Learned estimates of DFT results for materials that may not exist (not first-principles results):

We ran ML-r²SCAN+rVV10 with HSE06 band edges on hexagonal La(0001)/orthorhombic RbO(011) (remark: this method failed a lab check) and found that its electron barrier height is 1.7 eV.
When Pm-3m MgAu(110) on P21/c Bi2O3(010) is calculated with ML-r²SCAN+rVV10 with HSE06 band edges (remark: this method failed a lab check), the electron barrier height is 0.8 eV.
When cubic Nb(110)/hexagonal BN(0001), coincidence cell 2 is calculated with ML-r²SCAN+rVV10 with HSE06 band edges (remark: this method failed a lab check), the electron barrier height is 2.1 eV.
When monoclinic TaAs2(20-1)/trigonal SrSb2O6(10-11) is calculated with ML-r²SCAN+rVV10 with HSE06 band edges (remark: this method failed a lab check), the electron barrier height is 0.9 eV.